* CdAl2S4 [Imma]: ML-r²SCAN+rVV10 Debye temperature Θ_D based on the mean phonon frequency ⟨ω⟩ 476 K
* MnAuSF [Cmme, no. 67]: ML-r²SCAN Debye temperature Θ_D based on the mean phonon frequency ⟨ω⟩ 353 K
* RbMoO3F [P21/m, no. 11]: ML-r²SCAN Debye temperature Θ_D based on the mean phonon frequency ⟨ω⟩ 621 K
* MgTaNbF12 [I4/mmm, no. 139]: ML-r²SCAN+U+rVV10 Debye temperature Θ_D based on the mean phonon frequency ⟨ω⟩ 596 K